Estimates, from a fitted model

ML-estimated specific resistance [μΩ cm]:
Ir2AlLa2C: 117
Ti0.8B2N0.2: 24.3
BaPdIn2: 42.6
PdNb2Ti3: 50
cubic Ir0.74Rh0.26 [Fm-3m]: 5.6
Co16Rh6As7: 107
RbIr2Se2: 138
Al4MnCe: 83